A fitted model's guesses for real and hypothetical materials (not calculations):

ML-DFT-r2SCAN run on I in Ni at 500 K finished: free energy of segregation to grain boundaries = -1.34 eV
ML-DFT-r2SCAN run on AuGa2 on top of AlN (000-1) finished: interface energy = 1.63 J/m²
ML-r2SCAN+rVV10 with HSE06 band edges run on film of BiInO3 (100) on Ge (110) finished: valence offset (film less substrate) = -2.56 eV
ML-DFT-r2SCAN run on actinium sulfide (Ac2S3) in P63/m, #176, temperature: 300 finished: mean lattice thermal conductivity with one isotope of each element at 300 K by the Boltzmann equation in r2SCAN = 2.30 W/(m K)
ML-r2SCAN+rVV10 run on P63mc KSnAs(10-10) on Fm-3m CrN(100) (remark: this method failed a lab check) finished: work of separation = 0.74 J/m²
ML-DFT-r2SCAN run on OsB2 on Si(001), with segregated Cl finished: interface energy = 1.28 J/m²
ML-DFT-r2SCAN run on La3Pt–a-HfO2 interface, with 7 O/nm² at the interface (remark: a learned potential made the glass; this method failed a lab check) finished: effective work function = 3.36 eV
ML-HSE06+SOC run on GaAs–AlSb0.375As0.625 heterointerface (substrate: Zn0.25Mg0.75S(001)) (remark: this method failed a lab check) finished: hole barrier from the first layer into the second = -0.15 eV
ML-r2SCAN+rVV10 run on Zn2TiSe4 in I-4, #82, temperature: 300 finished: mean lattice thermal conductivity with one isotope of each element at 300 K by the Boltzmann equation in r2SCAN = 5.1 W/(m K)
ML-DFT-r2SCAN run on amorphous Hf84Sr16 oxynitride with 21% N (remark: a learned potential made the glass) finished: static dielectric constant = 19.4
ML-DFT-HSE06 run on CuSbSe2 in P-42m finished: predicted band gap = 0.79 eV
ML-DFT-HSE06 run on fresnoite-type Sr2TiSi2O8 finished: predicted band gap = 5.90 eV
ML-HSE06+SOC run on GaSb0.0625As0.9375–Al0.1875Ga0.8125As0.8125P0.1875 heterointerface (substrate: GaAs(001)) (remark: this method failed a lab check) finished: electron barrier from the first layer into the second = 0.27 eV
ML-DFT-r2SCAN run on RbNi2S3 in P-3m1 finished: electron effective mass = 0.72 electron masses
ML-r2SCAN+rVV10 with HSE06 band edges run on monolayer MoSe2 on ZrC(100) (remark: this method failed a lab check) finished: electron barrier = 0.34 eV
ML-r2SCAN+rVV10 run on amorphous Si65Ni19B16 oxide (remark: a learned potential made the glass) finished: density = 2.46 g/cm³
ML-DFT-HSE06 run on SrCu2PdO4 in Ama2, #40 finished: electronic permittivity = 5.17
ML-DFT-r2SCAN run on KBaFeRu3As4 in Pmm2, #25 finished: bulk modulus = 54 GPa
ML-HSE06+SOC run on InAs0.5625P0.4375/In0.25Al0.75As0.8125Sb0.1875 on InP(001) (remark: this method failed a lab check) finished: electron barrier from the first layer into the second = 0.84 eV
ML-DD-RSH-CAM run on In2NP in R3m, #160, missing phosphorus atom (VP) (remark: further charges may be stable) finished: transition level above valence band (+1/0) = 0.65 eV
ML-DFT-r2SCAN run on CdGa2OS3 in P1, #1 finished: electron effective mass = 0.245 electron masses
ML-DFT-r2SCAN run on Al0.68Mg0.29Ta0.03O1.38 glass (remark: a learned potential made the glass) finished: static dielectric constant = 9.1
ML-DFT-r2SCAN run on La6Cu5Au in Immm, #71 finished: bulk modulus = 58 GPa
ML-DFT-r2SCAN run on Y3SnSe2 (130) surface in Immm, #71 finished: surface energy = 0.61 J/m²